Values estimated by a neural network for possibly hypothetical materials

BaSc4RuO4 (Pmma), O migration by the vacancy mechanism, path: the easiest by ML-r2SCAN on a learned potential's paths -> migration energy ΔE_m 2.01 eV
scandium oxide (Pbcn), O vacancy migration, ion charge: -2, path: the easiest by ML-HSE06 on a learned potential's paths -> migration energy ΔE_m 0.79 eV
MgGa2HfN4 (I-42m), N vacancy migration, ion charge: -3, path: the easiest by ML-HSE06 on a learned potential's paths -> migration energy ΔE_m 1.58 eV
La4Sc4PS10Cl (P1), Cl vacancy migration, ion charge: -1, path: the easiest by ML-r2SCAN on a learned potential's paths -> migration energy ΔE_m 1.75 eV
NdNiSnH (Pnma), interstitial H (H_i) diffusion, path: the easiest by ML-r2SCAN on a learned potential's paths -> migration energy ΔE_m 0.48 eV
NdNi4Sb12 (Im-3), Nd vacancy migration, path: the easiest by ML-r2SCAN on a learned potential's paths -> migration energy ΔE_m 3.15 eV
GaAl3Sb4 (P-43m), Al migration by the interstitial mechanism, charge: 3, path: the easiest by ML-HSE06 on a learned potential's paths -> migration energy ΔE_m 0.85 eV
double perovskite Ca2ZnWO6, Zn vacancy migration, ion charge: 2, path: the easiest by ML-r2SCAN on a learned potential's paths -> migration energy ΔE_m 2.35 eV
Ra3Tc2O7 (I4/mmm), Ra migration by the vacancy mechanism, charge: 2, path: the easiest by ML-HSE06 on a learned potential's paths -> migration energy ΔE_m 2.24 eV
titanium aluminum carbide 312 (P6_3/mmc), Al vacancy migration, path: the easiest by ML-r2SCAN on a learned potential's paths -> migration energy ΔE_m 0.84 eV
BaCdF4 (Cmc2_1), interstitial F (F_i) diffusion, ion charge: -1, path: the easiest by ML-r2SCAN+U on a learned potential's paths -> migration energy ΔE_m 0.32 eV
calcium metagermanate (Pm-3m), O vacancy migration, ion charge: -2, path: the easiest by ML-r2SCAN on a learned potential's paths -> migration energy ΔE_m 0.65 eV
ScCu4P2 (P4_2/mnm), Cu vacancy migration, path: the easiest by ML-r2SCAN on a learned potential's paths -> migration energy ΔE_m 0.69 eV
MgSe (F-43m), Se migration by the vacancy mechanism, charge: -2, path: the easiest by ML-HSE06 on a learned potential's paths -> migration energy ΔE_m 1.34 eV
Al3GaAs4 (P-43m), Al vacancy migration, ion charge: 3, path: the easiest by ML-HSE06 on a learned potential's paths -> migration energy ΔE_m 1.85 eV
CaMg2P2 (P-3m1), Mg vacancy migration, ion charge: 2, path: the easiest by ML-HSE06 on a learned potential's paths -> migration energy ΔE_m 0.93 eV
Eu4OCl6 (P63mc), Eu migration by the vacancy mechanism, charge: 2, path: the easiest by ML-HSE06 on a learned potential's paths -> migration energy ΔE_m 1.72 eV
InS (Pnnm), S migration by the vacancy mechanism, charge: -2, path: the easiest by ML-HSE06 on a learned potential's paths -> migration energy ΔE_m 0.72 eV
K3ZnB12O18F5 (Pma2), K vacancy migration, ion charge: 1, path: the easiest by ML-r2SCAN on a learned potential's paths -> migration energy ΔE_m 0.91 eV
GaFeAs2O6 (P6_3/mmc), As vacancy migration, ion charge: 2, path: the easiest by ML-HSE06 on a learned potential's paths -> migration energy ΔE_m 1.59 eV
Zn2CdS3 (Cc), Cd migration by the vacancy mechanism, charge: 2, path: the easiest by ML-r2SCAN+rVV10 on a learned potential's paths -> migration energy ΔE_m 1.01 eV
HgSn6 (Cmcm), interstitial Hg (Hg_i) diffusion, path: the easiest by ML-r2SCAN on a learned potential's paths -> migration energy ΔE_m 0.26 eV
AgH3C5O3V (P-1), Ag vacancy migration, ion charge: 1, path: the easiest by ML-r2SCAN on a learned potential's paths -> migration energy ΔE_m 0.70 eV
Al2Ga2As3N (P4/m), Al migration by the vacancy mechanism, charge: 3, path: the easiest by ML-r2SCAN+rVV10 on a learned potential's paths -> migration energy ΔE_m 1.55 eV
TlAlP2 (P-4m2), interstitial Al (Al_i) diffusion, ion charge: 3, path: the easiest by ML-r2SCAN on a learned potential's paths -> migration energy ΔE_m 1.28 eV
zincblende aluminum antimonide, Al vacancy migration, ion charge: 3, path: the easiest by ML-r2SCAN+rVV10 on a learned potential's paths -> migration energy ΔE_m 1.63 eV
Cu2CdZnSe4 (I-42m), Cu vacancy migration, ion charge: 1, path: the easiest by ML-r2SCAN on a learned potential's paths -> migration energy ΔE_m 0.86 eV
sodium iodate (R3c), interstitial Na (Na_i) diffusion, ion charge: 1, path: the easiest by ML-HSE06 on a learned potential's paths -> migration energy ΔE_m 0.26 eV
ZnCrIr2 (Pna2_1), Zn vacancy migration, path: the easiest by ML-r2SCAN on a learned potential's paths -> migration energy ΔE_m 1.13 eV
sulfur (P4/n), S vacancy migration, ion charge: 1, path: the easiest by ML-HSE06 on a learned potential's paths -> migration energy ΔE_m 0.65 eV
Ca2B3TeS6 (I4/mcm), interstitial Ca (Ca_i) diffusion, ion charge: 2, path: the easiest by ML-HSE06 on a learned potential's paths -> migration energy ΔE_m 0.54 eV